Cu$_3$Sn (100)/AgCd$_2$GaS$_4$ (010) junction, coincidence cell 3 / ML-r²SCAN+rVV10 (remark: this method failed a lab check) / work of separation: 0.86 J/m²
Re(0001) on Hf-ended SrHfO3(101) (orthorhombic perovskite structure) / ML-r²SCAN+rVV10 with HSE06 band edges / n-type Schottky barrier: 2.55 eV
LaSc0.5Lu0.5O3/BaZrO3 on PbSnO3(001) / an ML model of a dielectric-dependent hybrid + spin-orbit coupling (remark: this method failed a lab check) / conduction band offset ΔE$_c$ (positive if lower in the first layer): -1.76 eV
amorphous Ga19Si7Te60Se14 / ML-HSE06 hybrid DFT (remark: a learned potential made the glass) / estimated electronic band gap ignoring tail states: 1.47 eV
AgMg3 (P63/mmc), (30-31) surface / ML-r2SCAN meta-GGA / work function Φ: 3.85 eV
CoIr$_3$Si$_4$ (P2$_1$/m, monoclinic), (012) slab / an ML model of the study of adsorption in HSE06 (starting from r²SCAN's structures) / E$_{ad}$ of H using HSE06: -0.78 eV
HgMg$_2$Te$_3$ (Cmc2$_1$, orthorhombic) / ML-r²SCAN+rVV10 / K$_0$: 39.8 GPa
GaAs/Al$_{0.3125}$Ga$_{0.6875}$As$_{0.5625}$Sb$_{0.4375}$ heterostructure, pseudomorphic on Al$_{0.75}$Ga$_{0.25}$P(001) / ML-HSE06 + spin-orbit coupling (remark: this method failed a lab check) / valence band offset ΔE$_v$ (positive if lower in the second layer): -0.51 eV
Hf$_2$Te$_6$Rh$_9$S$_6$ (P$\bar{3}$1m, trigonal), (2$\bar{1}$$\bar{1}$1) slab / ML-r²SCAN+rVV10 / work function Φ: 4.79 eV
La$_5$MgBiO$_7$ (C2/m, monoclinic) / ML-r2SCAN meta-GGA / effective mass (holes): 0.57 m_e
ScBrO4 (Pnma) / ML-r2SCAN meta-GGA / effective mass of electrons: 2.43 m_e
Ce(111) on HfO2(−111) (baddeleyite structure) / ML-r²SCAN+rVV10 (remark: this method failed a lab check) / work of separation: 1.80 J/m²
Rb4Cu6ZnP16 (I-43m) / ML-DFT (PBEsol) / K$_0$: 65 GPa
K4FeTe3 (Pnma), interstitial Fe / ML-r²SCAN+rVV10 with HSE06 band edges (remark: further charges may be stable) / (0/+) thermodynamic transition level above the valence band edge: 1.38 eV
ZnF$_2$ (101) with a XeF$_4$ (100) overlayer / ML-r²SCAN+rVV10 with HSE06 band edges / valence band offset ΔE$_v$ (positive if lower in the substrate): -0.34 eV
CaCd$_2$SbAs (P3m1, trigonal), at 300 K / ML-r²SCAN+rVV10 / lattice contribution to thermal conductivity in the isotopically pure limit: 1.80 W/m-K
K3C6O2N8H (C2/c) / ML-r²SCAN+U / formation energy from the elements: -0.37 eV per atom
Na2Li4In3I10Cl5 (P21/m) / ML-r²SCAN+rVV10 / effective mass of electrons: 0.71 m_e
LaCaPO (R$\bar{3}$m, rhombohedral) / ML-r2SCAN meta-GGA / effective mass (holes): 2.05 m_e
RbLiZnO2 (I-4m2) / ML-r2SCAN meta-GGA / effective mass of electrons: 0.37 m_e
Se$_{0.63}$Si$_{0.31}$Ge$_{0.06}$ glass / an ML model of a learned potential / mass density ρ$_m$: 3.19 g/cm^3
KBaAlO$_3$ (Cc, monoclinic), V$_\text{Ba}$ / ML-HSE06 hybrid DFT (remark: further charges may be stable) / acceptor ionization energy (-/0): 0.71 eV
Ca0.5Pb0.5HfO3/LaInO3 on SrTiO3(001) / an ML model of a dielectric-dependent hybrid + spin-orbit coupling (remark: this method failed a lab check) / conduction band offset ΔE$_c$ (positive if lower in the first layer): -0.22 eV
PdTe/In$_2$AsP (110) contact / ML-r2SCAN meta-GGA / interfacial energy: 0.47 J/m²